Neural-network predictions for materials that may not exist (not calculations).

We ran ML-DFT-r2SCAN on O3 Pd2 Y1 (#191) and found that its P-wave velocity VP is 5.51 km s⁻¹.

We ran ML-DFT-r2SCAN on B1 Pd3 Pt1 (#71) and found that its P-wave velocity VP is 4.38 km s⁻¹.

When F3 Sr1 (#11) is calculated with ML-DFT-r2SCAN, the P-wave velocity VP is 4.73 km s⁻¹.

We ran ML-DFT-r2SCAN on Fe4 Ga1 Rh2 Sn1 (#166) and found that its P-wave velocity VP is 4.98 km s⁻¹.

When Al1 F1 O3 S1 (#14) is calculated with ML-DFT-r2SCAN, the P-wave velocity VP is 7.24 km s⁻¹.

We ran ML-DFT-r2SCAN on Al1 Si31 Y16 (#42) and found that its P-wave velocity VP is 6.18 km s⁻¹.

When Ba2Co2Fe3 (C2/m) is calculated with ML-DFT-r2SCAN, the P-wave velocity VP is 3.31 km s⁻¹.

When O5 Pt1 Sn3 (#44) is calculated with ML-r²SCAN+U, the P-wave velocity VP is 4.41 km s⁻¹.